orthorhombic ordered BaTe0.8S0.2 [Immm] / ML-r2SCAN+rVV10 / universal anisotropy index A^U: 1.37
tetragonal Ba2SrAg3Bi4 [P-4m2] / ML-r2SCAN+rVV10 / absorptive part of the interband relative permittivity at 3 eV: 13.0
cubic Ir(111) on an orthorhombic MoGe2(100) substrate / ML-r2SCAN+rVV10 / Φ(film) − Φ(substrate): 0.73 eV
orthorhombic Ga15Te4P9Se2O3 [Pmm2] / ML-r²SCAN / Eb (electron polaron): 14 meV
triclinic C9H8Br2O [P-1] / ML-r2SCAN+rVV10 / crystallographic density Dx: 2.12 g/cc
tetragonal Ti2Ni2Al [P4/mbm] / ML-r²SCAN / ħω_p (max): 5.38 eV
orthorhombic Sr2Fe4SiNiAs5 [Fmmm] / ML-r²SCAN / crystallographic density Dx: 5.94 g/cc
tetragonal Cu3Ag5 [P4/mmm] / ML-r²SCAN / optical reflectivity R at 450 nm: 63.4 %